Q: What does ML-r2SCAN shifted to the HSE06 gap give for monoclinic Na₃SbO (space group Cm)?
A: The E_onset (direct absorption, α = 10/μm) is 2.20 eV.

Task: estimate the ML-r2SCAN+U shifted to the HSE06 gap result for CsCoVF6 (space group P-1).
Answer: E_onset (direct absorption, α = 10/μm) 6.53 eV